Surrogate-model predictions for known or invented materials

SrCa2F6 in No. 164 | ML-r2SCAN+U | shear modulus: 38.3 GPa
Ti3Zr2Cu3 in No. 71 | ML-DFT-r2SCAN | shear modulus: 42.6 GPa
Re in No. 194, single copper impurity atom | ML-DFT-r2SCAN | heat of solution from its element: 0.74 eV
Ti4Ag5Sb5 in No. 82 | ML-DFT-r2SCAN (remark: without LO-TO splitting) | highest zone-center phonon frequency: 238 cm-1
NaPtP2(201) in No. 62 | ML-r2SCAN+rVV10 | work function: 4.17 eV
film of Pd(111) on TiO2(001) (anatase structure) | ML-r2SCAN+rVV10 with HSE06 band edges | electron barrier: 0.67 eV
Mn3Co in No. 221 | ML-DFT-r2SCAN | mean linear thermal expansion at 300 K: 13.1 ppm/K
Sc3SiN in Cmcm, (170) surface | ML-DFT-r2SCAN | surface energy: 1.48 J/m2
film of LaPd3 on AlP(001) | ML-DFT-r2SCAN | interface energy: 0.27 J/m²
Th2HfB6C3(11-20) in No. 191 | ML-DFT-r2SCAN | work function: 3.54 eV
BiVO5 in No. 15 | ML-DFT-r2SCAN | formation energy: -1.63 eV/atom
amorphous Hf72B21Mg7 oxide | ML-DFT-r2SCAN (remark: a learned potential made the glass) | static dielectric constant: 15.6
a-Si36Se64 | ML-DFT-r2SCAN (remark: a learned potential made the glass) | static dielectric constant: 5.97
Fr2TlBr3 in No. 12 | ML-r2SCAN+rVV10 | formation energy: -1.60 eV/atom
BaTeF6 in No. 148 | ML-r2SCAN+rVV10 | formation energy: -2.96 eV/atom
film of Pb(111) on Si3N4(0001) (β-silicon nitride structure) | ML-r2SCAN+rVV10 (remark: this method failed a lab check) | work of separation: 0.71 J/m²